1. Zr$_{9}$V$_{7}$N$_{24}$(001) surface in Pm: ML-r2SCAN surface energy per unit area 1.31 J/m^2
2. Sc$_{3}$InS$_{6}$(010) surface in C2/c: ML-r2SCAN surface energy per unit area 0.53 J/m^2
3. NdWN$_{3}$(11$\bar{2}$0) surface in R3c: ML-r²SCAN+rVV10 surface energy per unit area 1.79 J/m^2
4. CuAlSbTe(11$\bar{2}$0) surface in R3m: ML-r²SCAN+rVV10 surface energy per unit area 0.61 J/m^2
5. La$_{2}$TeO$_{6}$(011) surface in P2$_{1}$/c: ML-r2SCAN surface energy per unit area 0.89 J/m^2
6. Cu2AuTaSe4 in P-42m, (102) surface: ML-r²SCAN+rVV10 surface energy per unit area 0.62 J/m^2
7. BaSO4 in I41/amd, (001) surface: ML-r2SCAN surface energy per unit area 0.36 J/m^2
8. HfTi$_{3}$Mn$_{6}$B$_{15}$C$_{2}$Se$_{2}$(01$\bar{1}$2) surface in P3m1: ML-r2SCAN surface energy per unit area 1.93 J/m^2
9. Sc3YO4 in R-3m, (01-18) surface: ML-r2SCAN surface energy per unit area 1.03 J/m^2
10. YBi4S7 in Cm, (11-2) surface: ML-r²SCAN+rVV10 surface energy per unit area 0.39 J/m^2
11. Ca$_{4}$AgBi(111) surface in C2/c: ML-PBEsol surface energy per unit area 0.55 J/m^2
12. Sc3GeS2 in Immm, (001) surface: ML-r2SCAN surface energy per unit area 0.89 J/m^2
13. Mn3Fe2Ni7S12 in Pna21, (210) surface: ML-r2SCAN surface energy per unit area 0.67 J/m^2
14. Ni$_{6}$SnO$_{8}$(110) surface in Fm$\bar{3}$m: ML-r2SCAN surface energy per unit area 1.68 J/m^2
15. CdZn$_{2}$Se$_{3}$(101) surface in Cmc2$_{1}$: ML-r2SCAN surface energy per unit area 0.37 J/m^2
16. ThH₂Cl₂ in R-3m, No. 166, (0001) surface: ML-r²SCAN+rVV10 surface energy per unit area 0.10 J/m^2